According to ML-HSE06, rhodium on the indium site in AgZnInTe3 (Cm) (remark: further charges may be stable) has a (-/0) CTL above the VBM of 0.42 eV.
According to ML-r²SCAN+D3, melt-quenched amorphous Ga47Se53 (remark: a learned potential made the glass) has an estimated gap without tail states of 2.04 eV.